compound	symmetry	method	plasma frequency [eV]
MoCrNiRh	Pmmm, no. 47	ML-r2SCAN	5.25
Sc₆CoAs₂	P-62m, no. 189	ML-r2SCAN	1.94
BaMoRhGe₂	I-4m2, no. 119	ML-r2SCAN	2.76
TaZnGe	P4/mmm, no. 123	ML-r2SCAN	5.06
Sr5LaAu3	P2/m	ML-r2SCAN	1.93
Sc3Cr2Ge5N5O5	P4/nmm	ML-r2SCAN	3.04
W6Mn23	P1	ML-r2SCAN	1.10
ZnGa2Al9	P4/mmm	ML-r2SCAN	9.91
La₆MgCd₂Co₃Te₃	P4/mmm, no. 123	ML-r²SCAN+rVV10	2.67
SrIr₂InSc	P4/nmm, no. 129	ML-r2SCAN	3.12
CoNi₂CuN	P4/mmm, no. 123	ML-r2SCAN	3.28
Ag5AuF2	I4/mmm	ML-r2SCAN	4.94
Sc₂TiCo₂	Immm, no. 71	ML-r2SCAN	3.03
La₁₂Ga₅Si	Immm, no. 71	ML-r2SCAN	1.44
Nb₂PtSb₃	P-4m2, no. 115	ML-r2SCAN	3.01
LaAuZnGe2	I-4m2	ML-r2SCAN	3.74
V₅CuSn₃TeO	P6₃/mcm, no. 193	ML-r2SCAN	1.93
Sr₁₄InAg₃Sn₆	P4/mmm, no. 123	ML-r2SCAN	1.70
SrMgZn₃	P4₂/mmc, no. 131	ML-r2SCAN	5.46
Ba₆PtZn	P-31c, no. 163	ML-r2SCAN	1.45
ErGa6	P4/nbm	ML-r2SCAN	4.49
Zn₃Ir	P6₃/mmc, no. 194	ML-r2SCAN	5.69
Ba7Al2Ga2Ge9	Cm	ML-r2SCAN	1.64
Fe₂CoSb₂PPd₂	I-4, no. 82	ML-r2SCAN	2.67